Approximate values: calculated results with some random noise added.

Estimated CBO (In2Se3-oct relative to TiNBr) for 1L-In2Se3-oct/1L-TiNBr (approximate r²SCAN+rVV10 with HSE06 band edges): about -0.44 eV.
In this work, the CBO (MoS2 relative to Cu2WS4) for MoS2 on Cu2WS4 at the approximate r²SCAN+rVV10 with HSE06 band edges level is about -0.29 eV.
Result for 1L-GeI2/1L-GaS, approximate r²SCAN+rVV10 with HSE06 band edges level, CBO (GeI2 relative to GaS): 0.3 eV.
For 1L-TiNBr/1L-MoS2, the approximate r²SCAN+rVV10 with HSE06 band edges CBO (TiNBr relative to MoS2) is -1.10 eV.
For WS2 on Cu2WS4, approximate r²SCAN+rVV10 with HSE06 band edges gives the CBO (WS2 relative to Cu2WS4) as about -0.04 eV.
The short answer is that the approximate r²SCAN+rVV10 with HSE06 band edges CBO (phosphorene relative to BiI3) for phosphorene on BiI3 is 0.74 eV.
With the approximate r²SCAN+rVV10 with HSE06 band edges functional, the CBO (PtSTe relative to phosphorene) for 1L-PtSTe/1L-phosphorene works out to about 0.0 eV.
In this work, the CBO (AlOCl relative to PtSe2) for AlOCl on PtSe2 at the approximate r²SCAN+rVV10 with HSE06 band edges level is about 2.2 eV.
